- Ag2BBiSe4 (I-4, #82): ML-r2SCAN+rVV10 average elastic wave velocity vm 1.39 km/s
- Y5Ni9Pd3Pt3 intermetallic (P3, #143): ML-DFT (r2SCAN) average elastic wave velocity vm 2.59 km/s
- Y3PtGa5 intermetallic (P-62m, #189): ML-DFT (r2SCAN) average elastic wave velocity vm 3.30 km/s
- Y2Rh3Ga5 intermetallic (Ibam, #72): ML-DFT (r2SCAN) average elastic wave velocity vm 2.81 km/s
- erbium rhodium silicide Er3Rh2Si4 (P2_1/c, #14): ML-DFT (r2SCAN) average elastic wave velocity vm 3.24 km/s
- CaMgAg5 intermetallic (I-4m2, #119): ML-DFT (r2SCAN) average elastic wave velocity vm 2.00 km/s
- Mn2P10H16PbC20O6 (P2_1/c, #14): ML-r2SCAN+rVV10 average elastic wave velocity vm 2.32 km/s
- magnesium cobalt rhodium germanide MgCoRhGe2 (R3, #146): ML-DFT (r2SCAN) average elastic wave velocity vm 3.13 km/s
- Cu4Ni5Pt3W (P4mm): ML-DFT (r2SCAN) average elastic wave velocity vm 2.76 km/s
- B3Te2S5Cl5O5 (P-1, #2): ML-DFT (r2SCAN) average elastic wave velocity vm 1.69 km/s
- Sc10AlGa2Ag6Au2 (F-43m): ML-DFT (r2SCAN) average elastic wave velocity vm 2.63 km/s
- BaRa2W9O30 (P21/c): ML-DFT (r2SCAN) average elastic wave velocity vm 2.56 km/s